Neural-network predictions for materials that may not exist (not simulated directly).

1. Br6 Rb2 Zr1 (R-3, no. 148): ML-HSE estimated band gap 3.84 eV
2. C6H2Cl3NO2 (P-1, no. 2): ML-HSE estimated band gap 3.11 eV
3. Na5CuO2S (C2): ML-HSE estimated band gap 2.76 eV
4. F8 Mn1 Pd2 (C2/c, no. 15): ML-HSE estimated band gap 1.99 eV
5. Rb4 Te4 V1 (P4_2/nmc, no. 137): ML-HSE estimated band gap 1.50 eV
6. Cr2 Hf3 O6 S4 Sb2 Se2 (P-1, no. 2): ML-HSE estimated band gap 1.46 eV
7. H36C8S15N16 (P-1, no. 2): ML-HSE estimated band gap 3.17 eV
8. Al1 H2 (Cmcm, no. 63): ML-HSE estimated band gap 2.32 eV
9. Ba4 O10 Ti3 (Cmce, no. 64): ML-HSE estimated band gap 4.27 eV
10. As2 Ca3 Cu1 Se2 Zn1 (P2_1/c, no. 14): ML-HSE estimated band gap 0.25 eV
11. B4 La1 O12 Y3 (R32, no. 155): ML-G0W0 with spin-orbit coupling estimated band gap 7.90 eV
12. La2S2O9 (Cmm2): ML-HSE estimated band gap 7.20 eV
13. O7 Pd2 Y2 (Fd-3m, no. 227): ML-HSE estimated band gap 2.55 eV
14. C2 In1 La3 (Cmmm, no. 65): ML-HSE estimated band gap 0.00 eV
15. Ca7 Cd1 Cl20 Na4 (R3m, no. 160): ML-HSE estimated band gap 5.66 eV
16. Ca2BeSi2O7 (P-421m): ML-HSE estimated band gap 6.92 eV